Estimated by a model fitted to DFT

estimated r2SCAN+rVV10 gives a film of zirconium(10-10) (P63/mmc) on AlGaN2(010) (Pmc21) [wurtzite (10-10)] (remark: this method failed a lab check: work of separation) a work of separation of 3.88 J m-2.
estimated r2SCAN+rVV10 predicts that Fm-3m Co2MnSn(100) on Im-3m Cr(100) has a work of separation of 4.77 J m-2.
estimated r2SCAN+rVV10 predicts that Fm-3m HoTe(100) on P63/mmc Hf(10-11) has a work of separation of 1.99 J m-2.
estimated r2SCAN+rVV10 predicts that Imma SiB3(100) on Fm-3m GeTe(110) has a work of separation of 2.11 J m-2.
estimated r2SCAN+rVV10 predicts that a film of titanium aluminum carbide 312 (0001) (P63/mmc) on LaZn(110) (Pm-3m) has a work of separation of 2.76 J m-2.
estimated r2SCAN+rVV10 predicts that a film of NdHg(100) (Pm-3m) on LaZn(111) (Pm-3m) has a work of separation of 2.12 J m-2.
estimated r2SCAN+rVV10 gives a film of lanthanum(111) on niobium pentoxide (111) (remark: this method failed a lab check: a work of adhesion's change between two substrates) a work of separation of 2.57 J m-2.
estimated r2SCAN+rVV10 gives a film of CaZn2P2(0001) (P-3m1) on KNdS2(0001) (R-3m) a work of separation of 0.41 J m-2.
estimated r2SCAN+rVV10 predicts that a film of ErMg(100) (Pm-3m) on lanthanum(0001) (P63/mmc) has a work of separation of 1.94 J m-2.
estimated r2SCAN+rVV10 gives a film of ZrIr3(100) (Pm-3m) on vanadium diboride (10-11) (P6/mmm) a work of separation of 4.7 J m-2.
estimated r2SCAN+rVV10 gives a film of ruthenium(10-10) (P63/mmc) on magnesium bromide (0001) (P-3m1) (remark: this method failed a lab check: work of separation) a work of separation of 0.43 J m-2.
estimated r2SCAN+rVV10 gives a film of titanium diselenide (0001) (P-3m1) on nickel bromide (0001) (R-3m) (remark: this method failed a lab check: work of separation) a work of separation of 0.3 J m-2.
estimated r2SCAN+rVV10 gives a film of ScPt(111) (Pm-3m) on YCuS2(001) (Pnma) (remark: this method failed a lab check: work of separation) a work of separation of 1.22 J m-2.
estimated r2SCAN+rVV10 predicts that a film of aluminum(111) on B-terminated molybdenum diboride (0001) (remark: this method has passed no lab check, and failed one on pairs that react) has a work of separation of 2.48 J m-2.
estimated r2SCAN+rVV10 gives a film of niobium(110) on niobium nitride (001) (remark: this method has passed no lab check, and failed one on pairs that react) a work of separation of 3.09 J m-2.
estimated r2SCAN+rVV10 predicts that a film of Nb5Ge3(211) (I4/mcm) on molybdenum digermanide (101) (Pnma) has a work of separation of 3.12 J m-2.
estimated r2SCAN+rVV10 gives a film of boron nitride (0001) (P63/mmc) on HgCdTe2(112) (P-4m2) [zincblende (110)] a work of separation of 0.22 J m-2.
estimated r2SCAN+rVV10 gives a film of LuNiSb(110) (F-43m) on niobium pentoxide (100) (C2/c) a work of separation of 1.44 J m-2.
estimated r2SCAN+rVV10 predicts that a film of Ru7B3(10-10) (P63mc) on Mo3Ge(100) (Pm-3n) has a work of separation of 5.29 J m-2.
estimated r2SCAN+rVV10 gives a film of potassium magnesium hydride (110) (Pm-3m) on zinc indium selenide (001) (I-4) a work of separation of 0.82 J m-2.
estimated r2SCAN+rVV10 predicts that a film of tin(100) on MgB-terminated magnesium diboride (10−14) (remark: this method has passed no lab check, and failed one on pairs that react) has a work of separation of 1.52 J m-2.
estimated r2SCAN+rVV10 predicts that a film of terbium vanadate (100) (I41/amd) on calcium sulfate (001) (Cmcm) has a work of separation of 0.89 J m-2.
estimated r2SCAN+rVV10 predicts that P6222 NbGe2(0001) on P63/mmc Sr(0001) has a work of separation of 1.88 J m-2.
estimated r2SCAN+rVV10 predicts that I4/mmm TiAl3(112) on Cmcm HfSi2(010) has a work of separation of 3.63 J m-2.